# Estimates from a network trained on simulations for materials that may not exist

VCaBiO5 (No. 14) by ML-r2SCAN → band center of the strongest IR absorption 768 cm-1
Cu3Ga2(GeO3)6 (P21/c) by ML-r2SCAN and HSE06 → band center of the strongest IR absorption 651 cm-1
BiSbSe (P213) by ML-r2SCAN → band center of the strongest IR absorption 98 cm-1
Zn3TiNd6Po2O18 (No. 187) by ML-r2SCAN and HSE06 → band center of the strongest IR absorption 284 cm-1